Surrogate-model predictions

crystal; functional; remark; work of separation [J/m²]
P-3m1 NiTe2(0001) on R3m MoS2(0001); ML-r²SCAN+rVV10; this method failed a lab check: work of separation; 0.3